CeAlSi2Pd3Rh (space group C2/c)
functional: ML-r2SCAN meta-GGA
K_0: 147 GPa

Cr₃SeBr₇ (space group P3m1)
functional: ML-HSE06 hybrid DFT
predicted bandgap energy: 2.44 eV